an ML model of a dielectric-dependent hybrid + spin-orbit coupling gives Sr0.5Pb0.5TiO3/KNbO3 on NaNbO3(001) (remark: this method failed a lab check) a valence band lineup (first layer measured from the second layer) of 1.2 eV.